Surrogate-model predictions

According to ML-predicted r²SCAN+rVV10, Ce(001)/CuAl2-type Ni2B(101) (remark: this method has passed no lab check, and failed one on pairs that react) has a work of separation of 3.9 J/m². According to ML-predicted r²SCAN+rVV10, Y4C5(010)/cubic ZnS(111)A (remark: this method failed a lab check: work of separation) has a work of separation of 2.25 J/m². According to ML-predicted r²SCAN+rVV10, HoTl(100)/RuAl(110) has a work of separation of 3.36 J/m². At the ML-predicted r²SCAN+rVV10 level, ScNiSb(100)/cubic GaN(100) shows a work of separation of 3.43 J/m². According to ML-predicted r²SCAN+rVV10, V5Si3(110)/Ni(111) has a work of separation of 4.67 J/m². At the ML-predicted r²SCAN+rVV10 level, CrB(010)/MnAs(10-10) shows a work of separation of 2.96 J/m². At the ML-predicted r²SCAN+rVV10 level, Nb3Te(100)/KHoS2(10-14) (remark: this method failed a lab check: work of separation) shows a work of separation of 1.25 J/m². According to ML-predicted r²SCAN+rVV10, V3B2(201)/ScPt(110) has a work of separation of 3.66 J/m². At the ML-predicted r²SCAN+rVV10 level, I-42d CdSnP2(110) on Pnma GdAlO3(100) shows a work of separation of 0.6 J/m². At the ML-predicted r²SCAN+rVV10 level, TaS2(0001)/ferroelectric orthorhombic ZrO2(210) (remark: this method failed a lab check: work of separation) shows a work of separation of 0.49 J/m². At the ML-predicted r²SCAN+rVV10 level, Ce(111)/litharge-type PbO(001) (remark: this method failed a lab check: a work of adhesion's change between two substrates) shows a work of separation of 0.7 J/m². According to ML-predicted r²SCAN+rVV10, MnPt(110)/BaMoO3(110) has a work of separation of 1.72 J/m². At the ML-predicted r²SCAN+rVV10 level, ZrSi(010)/ε-GaSe(0001) (remark: this method failed a lab check: work of separation) shows a work of separation of 0.28 J/m². According to ML-predicted r²SCAN+rVV10, Ag3Sn(100)/YGa2(0001) has a work of separation of 2.23 J/m². According to ML-predicted r²SCAN+rVV10, WSi2(101)/LaZn(110) has a work of separation of 2.85 J/m². At the ML-predicted r²SCAN+rVV10 level, Cu2SiS3(010)/NaInSe2(10-11) shows a work of separation of 0.34 J/m². According to ML-predicted r²SCAN+rVV10, BaSe(100)/PbCl2(100) has a work of separation of 0.36 J/m². At the ML-predicted r²SCAN+rVV10 level, Fd-3m LaRu2(111) on P63mc AlN(0001)B (remark: this method failed a lab check: work of separation) shows a work of separation of 2.97 J/m². According to ML-predicted r²SCAN+rVV10, NiSb(10-10)/HfW2(110) has a work of separation of 3.9 J/m². According to ML-predicted r²SCAN+rVV10, Zn(0001) on YPO4(100) (zircon structure) (remark: this method failed a lab check: a work of adhesion's change between two substrates) has a work of separation of 0.47 J/m². At the ML-predicted r²SCAN+rVV10 level, AuZn(100)/FePt(001) shows a work of separation of 4.06 J/m². According to ML-predicted r²SCAN+rVV10, I4/mmm TiH2(112) on R-3m CsICl2(10-11) (remark: this method failed a lab check: work of separation) has a work of separation of 1.85 J/m². At the ML-predicted r²SCAN+rVV10 level, Pt(001) on GaN(11−20) (wurtzite structure) (remark: this method failed its lab check) shows a work of separation of 2.56 J/m². At the ML-predicted r²SCAN+rVV10 level, Hf(10-11)/LaSeF(10-12) (remark: this method failed a lab check: work of separation) shows a work of separation of 1.95 J/m². At the ML-predicted r²SCAN+rVV10 level, Pm-3m LiTl(110) on I4/mmm WSi2(001) shows a work of separation of 1.76 J/m². At the ML-predicted r²SCAN+rVV10 level, Pd2Si(10-10)/triclinic HfZrO4(101) [baddeleyite (-101)] (remark: this method failed a lab check: work of separation) shows a work of separation of 1.74 J/m². According to ML-predicted r²SCAN+rVV10, P21/m HfTe3(001) on Cmcm CsCuO(010) (remark: this method failed a lab check: work of separation) has a work of separation of 0.43 J/m². According to ML-predicted r²SCAN+rVV10, Ni2In3(0001)/Pd3S(001) has a work of separation of 2.96 J/m². At the ML-predicted r²SCAN+rVV10 level, VFeSb(100)/cubic C(100) shows a work of separation of 3.84 J/m². At the ML-predicted r²SCAN+rVV10 level, P63/mcm Ta5N6(0001) on Fd-3m YNi2(111) shows a work of separation of 4.66 J/m². According to ML-predicted r²SCAN+rVV10, Cr5B3(001)/LiPd(10-10) has a work of separation of 3.88 J/m². At the ML-predicted r²SCAN+rVV10 level, Ta2C(01-11)/FeSe2(101) (remark: this method failed a lab check: work of separation) shows a work of separation of 2.35 J/m².